Learned estimates of DFT results for possibly hypothetical materials

Crystal, Symmetry, Theory, Abbe's number
HgMnF₄, "I4₁md, no. 109", ML-r2SCAN shifted to the HSE06 gap, 21.6
Na3NbSeO3, R3m, ML-r2SCAN+rVV10 shifted to the HSE06 gap, 20.9
C₂H₃BF₄LiO, "P2₁/c, no. 14", ML-r2SCAN+rVV10 shifted to the HSE06 gap, 87
BiNbO4, Pmn21, ML-r2SCAN shifted to the HSE06 gap, 22.2